{"compound": "amorphous La41In28Al18W13 oxide", "method": "ML-r²SCAN with HSE06's shift", "remark": "a learned potential made the glass; this method failed a lab check", "predicted Tauc bandgap E_g [eV]": 4.25}
{"compound": "Ca0.7Ti0.3O1.3–InAs interface", "method": "ML-r²SCAN with hybrid band edges", "remark": "a learned potential made the glass; this method failed a lab check", "electron tunneling barrier [eV]": 3.24}
{"compound": "MnY2C2", "space_group": "No. 12", "system": "(100) facet", "method": "ML-RPBE", "ΔE_ads(CO) at the RPBE level [eV]": -1.73}
{"compound": "Sc24Cu7RuC8", "space_group": "P-3m1", "system": "Sc and Cu on each other's sites, charge: 0", "method": "ML-DFT (r2SCAN)", "formation energy of a close antisite pair [eV]": 2.01}